Surrogate-model predictions

We ran ML-estimated DFT-r2SCAN on migration of the vanadium interstitial in 4H-silicon carbide (#186) (doubly positive) and found that its migration barrier is 3.13 eV.